# Machine-learning estimates for real and hypothetical materials (not simulated directly)

Formula & Space group & System & Functional & Result \\
\hline
Ag & P63/mmc & dilute Sn solute & ML-r2SCAN & E_sol relative to the pure solute element 0.04 eV \\
Ga$_{46}$Sb$_{8}$Te$_{17}$Se$_{29}$ glass & - & - & an ML model of a learned potential & mass density 4.94 g/cc \\